Surrogate-model predictions

formula	space group	case	functional	remark	result
α-quartz SiO2	-	substitutional C on the O sublattice paired with a C interstitial	ML-estimated HSE06	-	binding energy (positive if they attract) (C_O(0) + C_i(+2) → C_O–C_i(+2)) 4.22 eV
Al2O3	R-3c	interstitial Mn atom carrying total charge +2, corundum	surrogate r2SCAN	-	kinetic barrier to long-range diffusion 3.21 eV
4H-SiC	-	substitutional P on the Si sublattice paired with substitutional Pd on the Si sublattice	ML-predicted HSE06	-	charge-conserving binding energy for P_Si(+1) + Pd_Si(-2) → P_Si–Pd_Si(-1) 0.92 eV
monoclinic HfO2	P21/c	one Nb atom in place of a host Hf atom as a nearest neighbour of an interstitial Mn atom	surrogate HSE06	shallow levels aren't counted	position of the 0/-1 level above the VBM 4.37 eV